{"formula": "Ti6Hg2Ge4Mo3", "sg": "P63/mmc", "xc": "ML-PBEsol", "energy of formation [eV/atom]": -0.43}